Rough figures, taken from calculations and perturbed at random

At the approximate HSE06 level, the Sn_Hf-Sn_Hf complex in monoclinic HfO2 (remark: some electrons of Sn_Hf–Sn_Hf(-4) may be the host's own; the host may rearrange around Sn_Hf–Sn_Hf(-4)) shows a -2/-4 charge-state transition energy above the VBM of 4.52 eV.

According to approximate HSE06, the V_Al defect and Sr on the La sublattice on neighbouring sites in rhombohedral LaAlO3 (remark: the host may rearrange around Sr_La–v_Al(0)) has a 0/-4 ionization level above the VBM of 0.98 eV.

At the approximate HSE06 level, a complex of a zinc atom occupying an aluminum site and a V_N vacancy in wurtzite AlN (remark: at or just beyond a band edge in HSE06) shows a (-2/-3) level measured from the valence band maximum of 5.86 eV.

According to approximate HSE06, a nearest-neighbor pair of N substituting for O and a Mg atom occupying a Sc site in bixbyite Sc2O3 has a ε(+1/0) − E_V of 1.64 eV.

At the approximate HSE06 level, the C_O-Cl_O complex in monoclinic ZrO2 (remark: a level of C_O–Cl_O may be missing) shows a ε(-1/-2) above the valence band maximum of 5.52 eV.

At the approximate HSE06 level, Si at a site normally held by Al immediately neighbouring Mg at a site normally held by Al in θ-Al2O3 shows a transition level above valence band (0/-2) of 6.6 eV.

According to approximate HSE06, F on O's site next to Ga on Hf's site in HfZrO4 (space group Pc) (an ordered alloy) has a +1/0 thermodynamic level (from VBM) of 0.69 eV.

At the approximate HSE06 level, a complex of a C_N substitution and a H_i interstitial in β-Si3N4 shows a transition level above valence band (0/-2) of 4.73 eV.

According to approximate HSE06, Cu at a site normally held by Ga and the Be_Ga substitutional defect on neighbouring sites in zinc-blende GaAs (space group F-43m) has a ε(-2/-3) referenced to the valence band edge of 0.73 eV.

According to approximate HSE06, one P atom in place of a host Ge atom next to P occupying one Ge site in germanium has an energy of the +2/+1 transition above the valence band top of 0.15 eV.

At the approximate HSE06 level, the Ga_Sn-Na_Sn complex in α-SnO (space group P4/nmm) shows a transition level for 0/-2 relative to the VBM of 0.4 eV.

According to approximate HSE06, P on Si's site next to P on Si's site in 4H-SiC (space group P63mc) has a ε(+1/0) above the valence band maximum of 2.74 eV.